Rough figures, taken from calculations and perturbed at random

{"formula": "alpha-Al2O3", "sg": "R-3c", "case": "La on Al's site next to Ti on Al's site", "xc": "approximate HSE06", "trap level Et − Ev (2+/+) [eV]": 0.54}
{"formula": "m-HfO2", "case": "F_i defect", "xc": "approximate HSE06", "remark": "the host may rearrange around F_i(0); F_i can rearrange into a lower defect", "trap level Et − Ev (0/-) [eV]": 1.17}